Rough figures, taken from calculations and perturbed at random

{"formula": "InGaZnO4", "sg": "P2/m", "case": "Si_Ga-F_i pair, an ordered alloy", "xc": "approximate HSE06", "remark": "Si_Ga–F_i(+2) can rearrange into a lower defect; Si_Ga–F_i can rearrange into a lower defect; the host may rearrange around Si_Ga–F_i(+2); F_i(+1) can rearrange into a lower defect; F_i can rearrange into a lower defect", "energy gain upon Si_Ga(+1) + F_i(+1) → Si_Ga–F_i(+2) [eV]": -0.2}
{"formula": "In0.5Ga0.5As, with In and Ga in alternate (001) planes (the real alloy is mostly random)", "case": "nearest-neighbour configuration of a single Si atom replacing In and the Si-on-In substitution", "xc": "approximate HSE06", "energy gain upon Si_In(+1) + Si_In(+1) → Si_In–Si_In(+2) [eV]": -0.14}
{"formula": "hexagonal La2O3", "sg": "P-3m1", "case": "first-neighbour pair formed by Sr on the La sublattice and N occupying one O site", "xc": "approximate HSE06", "remark": "the host may rearrange around N_O–Sr_La(+4); N_O–Sr_La(+4) may not be converged; the host may rearrange around N_O(+5); N_O(+5) may not be converged", "fixed-charge binding energy for N_O(+5) + Sr_La(-1) → N_O–Sr_La(+4) [eV]": 1.06}
{"formula": "zinc-blende GaAs", "sg": "F-43m", "case": "V_As-V_Ga complex", "xc": "approximate HSE06", "remark": "v_As can rearrange into a lower defect; v_Ga can rearrange into a lower defect", "energy gain upon v_As(+1) + v_Ga(0) → v_As–v_Ga(+1) [eV]": 1.98}
{"formula": "SiC", "sg": "F-43m", "case": "Al_Si + V_Si complex, q = -2, 3C, unpaired electrons: 3", "xc": "approximate r2SCAN", "remark": "The lowest form has the vacancy as far from the guest as the definition allows, so they may repel, and be kept together only by the definition; If the spin changes on the way, to 1 unpaired electrons, the barrier in r2SCAN could be as low as 3.68 eV; If the spin changes on the way, to 1 unpaired electrons, the barrier in HSE06 could be as low as 3.61 eV", "diffusion barrier (in all three dimensions) [eV]": 4.38}
{"formula": "YOF", "sg": "R-3m", "case": "Zn_int^+2, rhombohedral", "xc": "approximate HSE06", "hopping barrier for long-range diffusion (within the (0 0 1) plane) [eV]": 1.89}
{"formula": "cubic ZnS", "case": "one Na atom in place of a host Zn atom directly beside Cl occupying one S site", "xc": "approximate HSE06", "stabilization energy of the pair in Cl_S(+1) + Na_Zn(-1) → Cl_S–Na_Zn(0) [eV]": 0.92}
{"formula": "rutile SnO2", "case": "Ga_Sn-N_O pair", "xc": "approximate HSE06", "remark": "Ga_Sn–N_O(+3) has rearranged away from the named sites", "complex binding energy with E_F at mid-gap [eV]": 1.08}
{"formula": "wurtzite ZnO", "case": "nearest-neighbor pair of indium in place of one zinc atom and indium at a zinc site", "xc": "approximate HSE06", "binding energy (positive if they attract) (between neutral defects) [eV]": -0.53}
{"formula": "ferroelectric orthorhombic HfO2", "case": "nearest-neighbour configuration of substitutional Ti on the Hf site and C on the O sublattice", "xc": "approximate HSE06", "fixed-charge binding energy (q = -4) [eV]": -1.18}
{"formula": "wurtzite GaN", "case": "Al_Ga substitutional defect with substitutional Sn on the Ga site as its nearest neighbour", "xc": "approximate HSE06", "binding energy when E_F lies at the conduction band's bottom [eV]": -0.26}
{"formula": "alpha-quartz SiO2", "case": "nearest-neighbour configuration of Mg on the Si sublattice and a single B atom replacing Si", "xc": "approximate HSE06", "remark": "the host may rearrange around Mg_Si(0)", "complex binding energy for total charge -1 [eV]": 1.48}
{"formula": "α-quartz GeO2", "sg": "P3121", "case": "Al on Ge's site next to Hf on Ge's site", "xc": "approximate HSE06", "reaction energy gain for Al_Ge(0) + Hf_Ge(0) → Al_Ge–Hf_Ge(0) [eV]": -0.06}
{"formula": "diamond-cubic Ge", "sg": "Fd-3m", "case": "complex of substitutional S on the Ge sublattice and a Sn_Ge substitution", "xc": "approximate HSE06", "reaction energy gain for S_Ge(+1) + Sn_Ge(0) → S_Ge–Sn_Ge(+1) [eV]": 0.6}
{"formula": "2H-MoS2", "sg": "P63/mmc", "case": "F_S-Ti_Mo pair", "xc": "approximate HSE06", "E(0/-1) − E_VBM [eV]": -0.3}
{"formula": "hafnon, HfSiO4", "case": "H_i defect in the first coordination shell of the V_Si defect", "xc": "approximate HSE06", "remark": "the host may rearrange around v_Si–H_i(+1); v_Si(0) can rearrange into a lower defect; v_Si can rearrange into a lower defect", "complex binding energy for total charge +1 [eV]": 3}